Machine-learning estimates for possibly hypothetical materials

With ML-DFT-r2SCAN, we obtain for V$_{2}$MoGe$_{2}$(301) surface (P4/mbm) a vacuum work function of 4.40 eV.